Surrogate-model predictions

estimated HSE06 predicts that Ca on Si's site next to interstitial O in β-Si3N4 in P63/m has an association energy for neutral pair from neutral constituents (isolated defects minus complex) of 1.66 eV.
surrogate HSE06 gives a defect pair of a Sc dopant on an Y site and a S dopant on an O site (ScY–SO) in C-type Y2O3 an association energy for neutral pair from neutral constituents (isolated defects minus complex) of 0.48 eV.
estimated HSE06 predicts that Ba on Mo's site next to Re on Mo's site in 2H-MoS2 in P63/mmc has an association energy for neutral pair from neutral constituents (isolated defects minus complex) of 1.32 eV.
ML-predicted HSE06 predicts that a defect pair of a N interstitial and a Nb dopant on a La site (N_i–Nb_La) in rhombohedral LaAlO3 in R-3c, #167 has an association energy for E_F = E_v + E_g/2 (isolated defects minus complex) of 1.57 eV.
estimated HSE06 gives a defect pair of a Sc dopant on an In site and a N dopant on an As site (ScIn–NAs) in CuAu-type InGaAs2 (chemically ordered alloy) an association energy for E_F = E_v + E_g/2 (isolated defects minus complex) of 0.22 eV.
estimated HSE06 gives Be on Ti's site next to Fe on Ti's site in anatase TiO2 in I41/amd an association energy for Be_Ti[2-] + Fe_Ti[0] -> (Be_Ti-Fe_Ti)[2-] (isolated defects minus complex) of 0.2 eV.
surrogate HSE06 gives a defect pair of a Fe interstitial and a Ti dopant on a Hf site (Fe_i–Ti_Hf) in polar orthorhombic HfO2 in Pca2_1, #29 an association energy for Ti_Hf[2-] + Fe_i[2-] -> (Ti_Hf-Fe_i)[4-] (isolated defects minus complex) of -0.05 eV.
ML-HSE06 predicts that a defect pair of a Mg dopant on a Zr site and a Li dopant on a Zr site (MgZr–LiZr) in baddeleyite (ZrO2) has an association energy for Li_Zr[3-] + Mg_Zr[2-] -> (Li_Zr-Mg_Zr)[5-] (isolated defects minus complex) of -0.88 eV.
surrogate HSE06 predicts that a defect pair of a Na interstitial and a K interstitial (Na_i–K_i) in α-quartz SiO2 has an association energy for K_i[+] + Na_i[+] -> (K_i-Na_i)[2+] (isolated defects minus complex) of -0.96 eV.
ML-HSE06 predicts that a defect pair of a Cr interstitial and a lattice vacancy (Cr_i–V_C) in cubic diamond (C) has an association energy for V_C[-] + Cr_i[0] -> (V_C-Cr_i)[-] (isolated defects minus complex) of 8.33 eV.
ML-estimated HSE06 gives a defect pair of a Na interstitial and substitutional Se (Na_i–Se_Si) in diamond cubic Si an association energy for n-type limit, E_F = E_c (isolated defects minus complex) of 0.57 eV.
ML-estimated HSE06 gives a defect pair of a Fe dopant on a Hf site and a B dopant on a Hf site (FeHf–BHf) in hafnon (HfSiO4) an association energy for B_Hf[-] + Fe_Hf[2-] -> (B_Hf-Fe_Hf)[3-] (isolated defects minus complex) of -0.18 eV.
ML-predicted HSE06 predicts that a defect pair of a P dopant on an Al site and a Nb dopant on an Al site (PAl–NbAl) in θ-Al2O3 in C2/m, #12 has an association energy for n-type limit, E_F = E_c (isolated defects minus complex) of 0.79 eV.
ML-predicted HSE06 predicts that a defect pair of a La dopant on a Sn site and a C dopant on an O site (LaSn–CO) in α-SnO in P4/nmm, #129 has an association energy for E_F = E_v + E_g/2 (isolated defects minus complex) of 0.69 eV.
ML-estimated HSE06 gives a defect pair of a Cr interstitial and a C interstitial (Cr_i–C_i) in 2H-WSe2 an association energy for C_i[+] + Cr_i[+] -> (C_i-Cr_i)[2+] (isolated defects minus complex) of 0.75 eV.
ML-predicted HSE06 gives a defect pair of the B vacancy and a La dopant on a B site (VB–LaB) in h-BN in P6_3/mmc, #194 an association energy for E_F = E_v + E_g/2 (isolated defects minus complex) of 3.22 eV.
surrogate HSE06 gives Te on Ge's site next to interstitial N in diamond-cubic Ge in Fd-3m an association energy for Te_Ge[2+] + N_i[-] -> (Te_Ge-N_i)[+] (isolated defects minus complex) of 1.09 eV.
ML-predicted HSE06 predicts that a defect pair of a K interstitial and a Zn dopant on an In site (K_i–Zn_In) in bixbyite In2O3 in Ia-3, #206 has an association energy for Zn_In[0] + K_i[+] -> (Zn_In-K_i)[+] (isolated defects minus complex) of 0.42 eV.
ML-estimated HSE06 gives a defect pair of a Li interstitial and a B dopant on a Be site (Li_i–B_Be) in wurtzite BeO an association energy for B_Be[-] + Li_i[-] -> (B_Be-Li_i)[2-] (isolated defects minus complex) of 3.27 eV.
ML-HSE06 predicts that a defect pair of a Se dopant on a S site and a Na dopant on a W site (SeS–NaW) in 2H-WS2 has an association energy for E_F = E_v + E_g/2 (isolated defects minus complex) of 0.15 eV.
surrogate HSE06 predicts that Sr on B's site next to interstitial As in cubic BAs in F-43m has an association energy for neutral pair from neutral constituents (isolated defects minus complex) of 1.15 eV.
ML-estimated HSE06 predicts that a defect pair of a Cr interstitial and a Pt dopant on a Si site (Cr_i–Pt_Si) in 3C-SiC in F-43m, #216 has an association energy for Pt_Si[2-] + Cr_i[+] -> (Pt_Si-Cr_i)[-] (isolated defects minus complex) of 2.21 eV.
surrogate HSE06 gives Zn on Ga's site next to interstitial O in beta-Ga2O3 in C2/m an association energy for Zn_Ga[+] + O_i[+] -> (Zn_Ga-O_i)[2+] (isolated defects minus complex) of 0.43 eV.
estimated HSE06 predicts that a defect pair of a H interstitial and a C interstitial (H_i–C_i) in zincblende SiGe (chemically ordered alloy) has an association energy for E_F = E_v + E_g/2 (isolated defects minus complex) of 1.63 eV.